Machine-learning estimates, not calculations

ML-predicted DFT-HSE06 run on ferroelectric orthorhombic HfO2, carbon–sodium complex (C_i–Na_i) (remark: shallow levels aren't counted) finished: charge-state transition level (+/−) referenced to the VBM = 3.52 eV